Estimated by a model fitted to DFT

orthorhombic molybdenum diphosphide (111)/cubic YbHg(111)
functional: ML-predicted r2SCAN+rVV10
work of separation per unit area: 2 J m-2

Fm-3m Pb(111) on Fm-3m TiN(100)
functional: ML-predicted r2SCAN+rVV10
work of separation per unit area: 0.8 J m-2

titanium monosilicide (210) (FeB structure) covered by beryllium(0001)
functional: ML-predicted r2SCAN+rVV10
remark: this method has passed no lab check, and failed one on pairs that react
interface separation energy: 2.7 J m-2

cubic gallium phosphide (110)/orthorhombic SrN6(001)
functional: ML-predicted r2SCAN+rVV10
work of separation per unit area: 0.6 J m-2

Pnnm OsAs2(010) on I-42d AgAlSe2(103)
functional: ML-predicted r2SCAN+rVV10
work of separation per unit area: 1 J m-2

cubic LiZn(110)/hexagonal niobium diboride (10-11)
functional: ML-predicted r2SCAN+rVV10
work of separation per unit area: 2.4 J m-2

AlB2-type ThNi2(10-10)/tetragonal dicobalt boride (110)
functional: ML-predicted r2SCAN+rVV10
work of separation per unit area: 4.6 J m-2

Fm-3m Ac(110) on F-43m GaP(110)
functional: ML-predicted r2SCAN+rVV10
remark: this method failed a lab check: work of separation
work of separation per unit area: 2 J m-2

cubic BaMoO3(110)/NaCl-type sodium hydride (100)
functional: ML-predicted r2SCAN+rVV10
remark: this method failed a lab check: work of separation
work of separation per unit area: 1 J m-2

NaCl-type thorium monoselenide (100)/cubic barium selenide (100)
functional: ML-predicted r2SCAN+rVV10
remark: this method failed a lab check: work of separation
work of separation per unit area: 0.4 J m-2

Fm-3m Co(100) on I-42d CuBSe2(101)
functional: ML-predicted r2SCAN+rVV10
remark: this method failed a lab check: work of separation
work of separation per unit area: 2.1 J m-2

palmierite-type strontium orthovanadate (0001)/trigonal zirconium disulfide (0001)
functional: ML-predicted r2SCAN+rVV10
work of separation per unit area: 0.3 J m-2

tetragonal tantalum arsenide (001)/orthorhombic platinum monogermanide (001)
functional: ML-predicted r2SCAN+rVV10
work of separation per unit area: 3.5 J m-2

orthorhombic TaNi3(001)/β-W(110)
functional: ML-predicted r2SCAN+rVV10
work of separation per unit area: 5 J m-2

R-3c Zr3O(10-11) on P4/mmm FePd(101)
functional: ML-predicted r2SCAN+rVV10
work of separation per unit area: 3.3 J m-2

α-Th(110)/ferroelectric orthorhombic zirconia(110)
functional: ML-predicted r2SCAN+rVV10
remark: this method failed a lab check: work of separation
work of separation per unit area: 2.5 J m-2

Pm-3m TmAu(110) on Aea2 Si2CN4(100)
functional: ML-predicted r2SCAN+rVV10
remark: this method failed a lab check: work of separation
work of separation per unit area: 2.1 J m-2

orthorhombic BaPd(010)/B2 TiTc(110)
functional: ML-predicted r2SCAN+rVV10
work of separation per unit area: 1.7 J m-2

Pm-3n V3Sb(100) on P63/m Ti3Se4(10-10)
functional: ML-predicted r2SCAN+rVV10
work of separation per unit area: 2.3 J m-2

orthorhombic titanium digermanide (001)/NaTl-type LiGa(111)
functional: ML-predicted r2SCAN+rVV10
work of separation per unit area: 1.3 J m-2

cubic cobalt aluminide (110)/CsCl-type PrCd(111)
functional: ML-predicted r2SCAN+rVV10
work of separation per unit area: 2.5 J m-2

Fd-3m LiGa(100) on P-31c Ti6O(0001)
functional: ML-predicted r2SCAN+rVV10
work of separation per unit area: 2.6 J m-2

hexagonal Ti2GaC(0001)/cubic Sc3InN(111)
functional: ML-predicted r2SCAN+rVV10
work of separation per unit area: 4.2 J m-2

MAX-phase Ti2GaN(0001)/hexagonal molybdenum ditelluride (0001)
functional: ML-predicted r2SCAN+rVV10
remark: this method failed a lab check: work of separation
work of separation per unit area: 1.9 J m-2

Ta-terminated tantalum nitride (10−12) (tungsten carbide structure) covered by iridium(001)
functional: ML-predicted r2SCAN+rVV10
remark: this method has passed no lab check, and failed one on pairs that react
interface separation energy: 6 J m-2

Cmce Bi2TeO6(010) on Fm-3m KF(100)
functional: ML-predicted r2SCAN+rVV10
work of separation per unit area: 0.7 J m-2

R-3m PtCoO2(0001) on P63mc ZnS(0001)B
functional: ML-predicted r2SCAN+rVV10
remark: this method failed a lab check: work of separation
work of separation per unit area: 3.1 J m-2

cubic LiZn(110)/CrB-type tantalum monoboride (010)
functional: ML-predicted r2SCAN+rVV10
work of separation per unit area: 3.1 J m-2

cubic iridium(100)/hexagonal vanadium diboride (10-12)
functional: ML-predicted r2SCAN+rVV10
work of separation per unit area: 5.7 J m-2

orthorhombic hafnium disilicide (010)/rhombohedral KPrO2(10-14)
functional: ML-predicted r2SCAN+rVV10
remark: this method failed a lab check: work of separation
work of separation per unit area: 1.7 J m-2

rock-salt lithium fluoride (100)/tetragonal potassium uranate (001)
functional: ML-predicted r2SCAN+rVV10
work of separation per unit area: 0.4 J m-2

yttrium disilicate (111) (thortveitite structure) covered by copper(001)
functional: ML-predicted r2SCAN+rVV10
remark: this method failed a lab check: a work of adhesion's change between two substrates
interface separation energy: 0.9 J m-2